A fitted model's guesses for known or invented materials:

Q: What does ML-r2SCAN+rVV10 with HSE06 band edges give for the point defect Te<sub>i</sub> in monoclinic HfTeSe<sub>4</sub> in P2/m (under the most favorable growth conditions for the defect) (remark: further charges may be stable)?
A: The defect formation energy with E<sub>F</sub> halfway between the VBM and CBM is 1.22 eV.

Task: estimate the ML-r2SCAN with HSE06 band edges result for the point defect Li<sub>Ca</sub> in orthorhombic Ca<sub>2</sub>Si in Pnma (under the most favorable growth conditions for the defect) (remark: further charges may be stable).
Answer: defect formation energy with E<sub>F</sub> halfway between the VBM and CBM 0.36 eV